A fitted model's guesses (not first-principles results)

P63/mmc Re(10-10) on R-3c LaAlO3(01-12) was studied in ML-r2SCAN+rVV10 with HSE06 band edges (remark: this method failed a lab check), where its φBn equals 2.3 eV.
Within ML-r2SCAN+rVV10 with HSE06 band edges, Te₂O₅(001) contacted by AuSn(10-10) (remark: this method failed a lab check) is found to have a φBn of 0.3 eV.